{"compound": "film of tetragonal PdS (101) on orthorhombic BaNb₂O₆ (001)", "method": "ML-r²SCAN+rVV10", "remark": "this method failed a lab check", "W_sep [J m-2]": 0.79}
{"compound": "film of tetragonal MnIr (101) on cubic HfW₂ (111)", "method": "ML-r²SCAN+rVV10", "remark": "this method failed a lab check", "W_sep [J m-2]": 5.59}
{"compound": "film of tetragonal YPO₄ (100) on tetragonal SrS₂ (100)", "method": "ML-r²SCAN+rVV10", "remark": "this method failed a lab check", "W_sep [J m-2]": 1.01}
{"compound": "film of cubic ScRh₃ (111) on orthorhombic Ni₃B (001)", "method": "ML-r²SCAN+rVV10", "remark": "this method failed a lab check", "W_sep [J m-2]": 4.65}
{"compound": "film of trigonal AlAsO₄ (011̄2) on rhombohedral RbSmO₂ (101̄4), coincidence cell 2", "method": "ML-r²SCAN+rVV10", "remark": "this method failed a lab check", "W_sep [J m-2]": 1.30}
{"compound": "film of cubic Cs₂PtCl₆ (100) on HgS (110) [Fm3̄m]", "method": "ML-r²SCAN+rVV10", "remark": "this method failed a lab check", "W_sep [J m-2]": 0.20}
{"compound": "film of trigonal MgI₂ (0001) on cubic Si (110)", "method": "ML-r²SCAN+rVV10", "remark": "this method failed a lab check", "W_sep [J m-2]": 0.20}
{"compound": "film of tetragonal Pt₂Si (101) on cubic Cu (100), coincidence cell 3", "method": "ML-r²SCAN+rVV10", "remark": "this method failed a lab check", "W_sep [J m-2]": 2.87}
{"compound": "film of trigonal Te (101̄0) on orthorhombic P (010)", "method": "ML-r²SCAN+rVV10", "remark": "this method failed a lab check", "W_sep [J m-2]": 0.30}
{"compound": "film of tetragonal NbRu (101) on tetragonal Fe₂B (101)", "method": "ML-r²SCAN+rVV10", "remark": "this method failed a lab check", "W_sep [J m-2]": 4.56}
{"compound": "film of rhombohedral Ti₈C₅ (0001) on tetragonal CaHBr (001)", "method": "ML-r²SCAN+rVV10", "remark": "this method failed a lab check", "W_sep [J m-2]": 0.82}
{"compound": "film of trigonal Te (101̄0) on orthorhombic BaPd (010)", "method": "ML-r²SCAN+rVV10", "remark": "this method failed a lab check", "W_sep [J m-2]": 1.34}
{"compound": "film of cubic YP (100) on tetragonal PbClF (001)", "method": "ML-r²SCAN+rVV10", "remark": "this method failed a lab check", "W_sep [J m-2]": 0.66}
{"compound": "film of cubic TiRe (111) on cubic ZnTe (110), coincidence cell 2", "method": "ML-r²SCAN+rVV10", "remark": "this method failed a lab check", "W_sep [J m-2]": 2.34}
{"compound": "film of tetragonal Ca₄As₂O (001) on cubic Ge (100)", "method": "ML-r²SCAN+rVV10", "remark": "this method failed a lab check", "W_sep [J m-2]": 1.00}
{"compound": "P213 RuSi(100) on Immm CsO(010)", "method": "ML-r²SCAN+rVV10", "remark": "this method failed a lab check", "W_sep [J m-2]": 1.17}
{"compound": "film of hexagonal MoSe₂ (0001) on trigonal Co₂AlSi₂ (0001)", "method": "ML-r²SCAN+rVV10", "remark": "this method failed a lab check", "W_sep [J m-2]": 0.49}
{"compound": "film of TiSi₂ (010) [Cmcm] on cubic CaO (100)", "method": "ML-r²SCAN+rVV10", "remark": "this method failed a lab check", "W_sep [J m-2]": 1.06}
{"compound": "film of tetragonal NbP (001) on rhombohedral GeTe (112̄0)", "method": "ML-r²SCAN+rVV10", "remark": "this method failed a lab check", "W_sep [J m-2]": 2.88}
{"compound": "film of hexagonal YGa₂ (0001) on tetragonal CuAl₂ (211)", "method": "ML-r²SCAN+rVV10", "remark": "this method failed a lab check", "W_sep [J m-2]": 2.64}
{"compound": "Fm-3m Al(100) on F-43m HoNiSb(100)", "method": "ML-r²SCAN+rVV10", "remark": "this method failed a lab check", "W_sep [J m-2]": 2.26}
{"compound": "film of cubic Sr₃SnO (110) on orthorhombic La₃TaO₇ (110)", "method": "ML-r²SCAN+rVV10", "remark": "this method failed a lab check", "W_sep [J m-2]": 1.31}
{"compound": "Pm-3m FeCo(110) on P63mc CdS(0001)A, fit 2", "method": "ML-r²SCAN+rVV10", "remark": "this method failed a lab check", "W_sep [J m-2]": 1.81}
{"compound": "film of tetragonal In (110) on tetragonal CuInSe₂ (110)", "method": "ML-r²SCAN+rVV10", "remark": "this method failed a lab check", "W_sep [J m-2]": 0.71}